A neutral Ca vacancy in Ca2VCuB (C2/m) (Ca-rich) was studied in ML-r2SCAN meta-GGA, where its E_f equals 1.8 eV.

A neutral Se vacancy in ZnBeSe2 (Pm) (Se-rich) was studied in ML-r2SCAN meta-GGA, where its E_f equals 3.6 eV.